Formula; Space group; Theory; Shear modulus [GPa]
Cs8Co3FeW3ReN14; P1, no. 1; ML-r²SCAN; 14.0